Machine-learning estimates, not calculations

Within ML-estimated HSE06 hybrid DFT, S on N's site next to W on B's site in BN in F-43m (remark: shallow levels aren't counted) is found to have a transition level above valence band (+2/+1) of 3.07 eV. Within ML-predicted HSE06 hybrid DFT, the O–F complex (O_C–Fᵢ) in diamond (C) (remark: shallow levels aren't counted) is found to have a transition level above valence band (+1/0) of 1.85 eV.